Rough figures, taken from calculations and perturbed at random

* In2O3 (space group Ia-3), interstitial manganese diffusion, bixbyite, charge +3, unpaired electrons: 4: approximate r2SCAN (remark: r2SCAN's barrier changed by +0.40 eV from the smaller supercell to the larger, so it may not be converged in the cell's size) migration barrier (in all three dimensions) 0.85 eV
* C, Cl on interstitial sites with charge +1, diamond-cubic: approximate r2SCAN activation energy for migration (in all three dimensions) 0.9 eV